Surrogate-model predictions

ML-HSE06 run on HfZrO4 (Pc), defect pair of substitutional Na on the Zr site and the O self-interstitial (Na(Zr)–O(i)), ordered mixed crystal (remark: shallow levels aren't counted) finished: acceptor level (0/1-) above E_v = 1.21 eV